Surrogate-model predictions

{"formula": "aluminum arsenide (AlAs)", "case": "Br_i migration, q=-1", "xc": "ML-r2SCAN meta-GGA", "migration barrier [eV]": 1.15}
{"formula": "zinc-blende BN", "sg": "F-43m", "case": "Lu_i migration, q=+3", "xc": "ML-r2SCAN meta-GGA", "migration barrier [eV]": 2.57}